monoclinic N7H12ClO6P [P21/m] by ML-r2SCAN+rVV10 => CBM effective mass 8.0 m0
orthorhombic In3NaO4Br2 [Amm2] by ML-r2SCAN => CBM effective mass 0.29 m0
monoclinic C17H13NO4Ti [P21] by ML-r2SCAN+rVV10 => CBM effective mass 10.7 m0
rhombohedral InYTeSe [R3m] by ML-r2SCAN+rVV10 => CBM effective mass 0.73 m0
C12H10O16Tb2 [P-1] by ML-r2SCAN+rVV10 => CBM effective mass 5.1 m0
triclinic GaNi2SeS2 [P1] by ML-r2SCAN => CBM effective mass 2.60 m0
LiSrNiF6 [P-31c] by ML-r2SCAN+U => CBM effective mass 31 m0
tetragonal Ga2CdI8 [P42/m] by ML-r2SCAN+rVV10 => CBM effective mass 0.79 m0
monoclinic V3Ba21Te7O49 [P21/c] by ML-r2SCAN => CBM effective mass 4.8 m0
orthorhombic RbCaAsO4·6H2O [Pmn21] by ML-r2SCAN+rVV10 => CBM effective mass 0.52 m0
monoclinic BaMnSe2O6 [C2/c] by ML-r2SCAN+U => CBM effective mass 2.9 m0
orthorhombic MnAsO3 [Pnma] by ML-r2SCAN+rVV10 => CBM effective mass 0.87 m0
trigonal IrNiBaO6 [P312] by ML-r2SCAN+U => CBM effective mass 5.7 m0
Ba8CaZn7P8O4 [P63/mmc] by ML-r2SCAN => CBM effective mass 0.51 m0
monoclinic Pr4FrO8 [Cm] by ML-r2SCAN+U => CBM effective mass 6.4 m0
monoclinic SnCu4Se4O12Br2 [C2/c] by ML-r2SCAN => CBM effective mass 6.3 m0
Sr2InSbO6 [C2/c] by ML-r2SCAN => CBM effective mass 0.33 m0
tetragonal Re2Ba3O7 [I4/mmm] by ML-r2SCAN => CBM effective mass 0.85 m0
Ba5Bi2OS [P4/mmm] by ML-r2SCAN+rVV10 => CBM effective mass 0.276 m0
C5Se2O6 [C2/m] by ML-r2SCAN+U => CBM effective mass 2.24 m0
monoclinic Zr12Li25CN23 [Cm] by ML-r2SCAN => CBM effective mass 0.94 m0
tetragonal InZn2RbTe4 [I-42m] by ML-HSE06 with spin-orbit coupling where it matters, over all directions => CBM effective mass 0.218 m0
MgZnSe2 [Pmn21] by ML-r2SCAN+rVV10 => CBM effective mass 0.183 m0
rhombohedral S2ClF [R-3c] by ML-r2SCAN+rVV10 => CBM effective mass 1.16 m0